A fitted model's guesses for known or invented materials (not calculations).

Formula  Symmetry  Method  Remark  Result
PHF4  Pnma  ML-r²SCAN+rVV10 shifted to the HSE06 gap  -  real refractive index (589 nm) 1.39
MgHfAs  P-62m  ML-DFT-r2SCAN  -  A_U 0.209
Sr8Ga2Sn  C2/m, monoclinic  ML-DFT-r2SCAN  probably metallic, and in good metals electrons carry most of the heat  minimum phonon thermal conductivity 0.328 W/mK
Ta2CrMnC3  Cm, monoclinic  ML-DFT-r2SCAN  -  transport spin polarization P_t -10 %
Al(001) on Ti-ended Ti5Si3(0001) (Mn5Si3 structure)  -  ML-r²SCAN+rVV10  this method failed a lab check  angle of contact 2 °
Cr2Fe3Pd4  C2/m, monoclinic  ML-DFT-r2SCAN  -  transport spin polarization P_t 31 %
BaSrMg2Sb2O  I4mm  ML-r²SCAN+rVV10  -  maximum ω_LO(Γ) 378 cm⁻¹
LaMnGeO  P4/nmm, tetragonal  ML-DFT-r2SCAN  -  E_form (SOC) -1.95 eV per atom